ML-r2SCAN meta-GGA gives Sc3Si5/AlP(110) a specific interfacial energy of 0.4 J/m^2. ML-r2SCAN meta-GGA predicts that ScCu/O-terminated diamond(001) has a specific interfacial energy of -6.7 J/m^2. ML-r2SCAN meta-GGA predicts that In/diamond(111) has a specific interfacial energy of 3.5 J/m^2. ML-r2SCAN meta-GGA predicts that VRh3 on GaSb(110) has a specific interfacial energy of 0.3 J/m^2.